# Values estimated by a neural network for materials that may not exist (not calculations)

According to ML-HSE06 + SOC, In0.125Ga0.875As0.125Sb0.875/InP on Zn0.8125Mg0.1875Se(001) (remark: this method failed a lab check) has a barrier height for electrons going from In0.125Ga0.875As0.125Sb0.875 to InP of -0.27 eV.
According to ML-r2SCAN+rVV10 with HSE06 band edges, P63/mmc V2AlC(0001) on R-3m Ge4As2Te7(0001) (remark: this method failed a lab check) has an Ec − EF at the interface of -0.04 eV.
At the ML-r2SCAN level, amorphous 64.9TiO2·32SiO2·3.1La2O3 (remark: a learned potential made the glass) shows a predicted energy gap including band tails of 2.98 eV.
At the ML-r2SCAN level, Mn4Rh10ZnGe (P2/m) shows a shear modulus μ of 96 GPa.
At the ML-r2SCAN+U level, the (010) surface of GaAsO4 (Pnma) shows a surface energy of 0.65 J/m^2.
According to ML-r2SCAN+rVV10, amorphous Si84Mg8Ca8 oxide (remark: a learned potential made the glass) has a mass density of 2.37 g/cc.
At the ML-r2SCANh level, Hf1 N6 Ti2 Zn3 (Cmc2_1) (remark: without LO-TO splitting) shows a highest-frequency Γ mode without LO–TO splitting of 783 cm-1.
At the ML-r2SCAN level, Rh2AuSn2 (Pmma) shows a Drude plasma energy ħΩ_p of 4.44 eV.